# Values estimated by a neural network for materials that may not exist (not calculations)

crystal; symmetry; system; functional; surface energy [J/m²]
Ni2GaO4 (0001) surface; P-6m2; -; ML-r²SCAN; 1.30
BaFe2S4; P4/nbm; (112) surface; ML-r²SCAN; 0.40